Values estimated by a neural network for known or invented materials:

## trigonal Mo3Si5Zn (P3221)
ML-DFT-r2SCAN results
remark: probably metallic, and in good metals electrons carry most of the heat
κ_min: 1.74 W/(m K)

## Ca2MgPd2 (C2/m)
ML-DFT-r2SCAN results
optical reflectivity R at 633 nm: 65.2 %

## tetragonal N6Nb2Y3 (I4/mmm)
ML-DFT-r2SCAN results
density of states at the Fermi energy including spin-orbit interaction: 0.142 per eV per atom

## tetragonal MgRh2Zn2 (P4/mbm)
ML-DFT-r2SCAN results
interband contribution to ε2 at 1.25 eV: 27.5

## monoclinic AlCoY4 (C2/c)
ML-DFT-r2SCAN results
magnetic moment: 0.005 μ_B/atom

## orthorhombic IrSi(010)/orthorhombic InGaN2(010) [wurtzite (10-10)]
ML-r²SCAN+rVV10 with HSE06 band edges results
remark: this method failed a lab check
p-SBH: 1.66 eV

## tetragonal BrHSr (P4/nmm)
ML-r²SCAN+rVV10 results
predicted derivative of the band gap with respect to ln V: 3.48 eV

## trigonal AgF6RhZn (P312)
ML-r²SCAN+U results
elastic tensor component C11: 107 GPa

## orthorhombic MnRu4V3 (Pmmm)
ML-DFT-r2SCAN results
interband contribution to ε2 at 5 eV: 11.5

## MgZn3Te4 (I-42m)
ML-r²SCAN+rVV10 results
elastic tensor component C11: 67 GPa

## tetragonal Ca6MoO17Sc6 (I41/amd), 300 K
ML-DFT-r2SCAN results
κL along c: 3.9 W/(m K)

## tetragonal Cs2PbSi (P-42c)
ML-r²SCAN shifted to the HSE06 gap results
E_onset (direct absorption, α = 1/μm): 1.56 eV

## cubic CaGd2O4 (Fd-3m)
ML-HSEsol results
magnetic moment: 0.001 μ_B/atom

## orthorhombic FeScSi (Pnma)
ML-DFT-r2SCAN results
ρλ along the worst axis: 49.1 ×10⁻¹⁶ Ω m²

## hexagonal Cu6Hf6Sb4Zn (P-6m2)
ML-DFT-r2SCAN results
energy gain of the FM state over the most stable alternative spin configuration: 2 meV per magnetic atom

## rhombohedral Au7CaGd7O18Te (R-3m)
ML-r²SCAN with spin–orbit coupling results
conduction-band spin-splitting coefficient α: 0.0000 eV Å